Machine-learning estimates for possibly hypothetical materials.

formula; space group; system; functional; remark; result
Ca6RhCu2; P21/c; -; ML-DFT-r2SCAN; -; estimated band gap E_g 0.00 eV
cubic CaS(100) covered by rhombohedral MgPSe3(0001); -; -; ML-r²SCAN+rVV10; this method failed a lab check; work of separation per unit area 0.29 J m⁻²
K2PtTe2; C2/m; -; ML-DFT-HSE06; -; estimated band gap E_g 1.41 eV
Al2O3-ZrO2-HfO2 glass (molar ratio 27.4:56.1:16.6); -; -; ML-r²SCAN+rVV10; a learned potential made the glass; E_form -3.50 eV atom⁻¹
Ca2GaN; P4/nmm; -; ML-r²SCAN+rVV10; -; E_form -0.82 eV atom⁻¹
YAu8Sc7S16; R-3m; -; ML-r²SCANh; without LO-TO splitting; top zone-centre optical mode 421 cm^-1
Sr6NdZr4RuO17; Pc; -; ML-r²SCAN+rVV10, quasi-harmonic to first order; -; direction-averaged linear expansion coefficient α_L(300 K) computed with the r2SCAN functional 8.2 ppm/K
Cs2SiP2; Ibam; -; ML-GW (G0W0 from r²SCAN); -; estimated band gap E_g 2.50 eV
amorphous Ta53Ge21Nb16Bi10 oxide; -; -; ML-r²SCAN+rVV10; a learned potential made the glass; tensile modulus 76 GPa
CaAg4As2; R-3m; -; ML-DFT-r2SCAN; -; bulk modulus K 71 GPa
Cu4W5O12Cl4; I4122; -; ML-DFT-r2SCAN; -; modulus of elasticity in shear 46.0 GPa
In3AlP4; I-42m; -; ML-DFT-HSE06; -; ε_∞ 8.5
(001) AgZn2InSe4 surface; I-42m; -; ML-DFT-r2SCAN; -; surface energy 0.44 J m⁻²
AlBi2O4Br; P4/mmm; -; ML-DFT-HSE06; -; ε_∞ 5.12
C20H14SSe; P-1; -; ML-DFT-r2SCAN; -; estimated band gap E_g 2.31 eV
TiPt8 on Si(001); -; -; ML-r²SCAN with HSE06 band edges; this method failed a lab check; Schottky barrier to the conduction band 0.64 eV
Sr3Rh7Sb2; P2/m; -; ML-DFT-HSE06; -; estimated band gap E_g 0.00 eV
CrAl3S6; C2/c; -; ML-r²SCAN+rVV10; -; CBM effective mass 2.12 m0
Y2Ir3Si5; Ibam; paired Ir-on-Si and Si-on-Ir antisites, charge: 0; ML-DFT-r2SCAN; -; formation energy of a close antisite pair 1.62 eV
CaCoAs; P4/nmm; -; ML-DFT-r2SCAN; -; E_form -0.72 eV atom⁻¹
amorphous W79Mo21 oxide; -; -; ML-r²SCAN+rVV10; a learned potential made the glass; tensile modulus 38.7 GPa
Pr3NdSc4Si8O28; Pc; 300 K; ML-DFT-r2SCAN; -; lattice contribution to thermal conductivity in the isotopically pure limit 2.34 W/m·K
PbTiO3/LaAl0.5Sc0.5O3 on SrTiO3(001); -; -; an ML model of a dielectric-dependent hybrid + spin-orbit coupling; this method failed a lab check; E_v(first layer) - E_v(second layer) 1.24 eV
OsZn on an amorphous Al2O3 substrate; -; -; ML-DFT-r2SCAN; a learned potential made the glass; unrelaxed work of separation 1.03 J m⁻²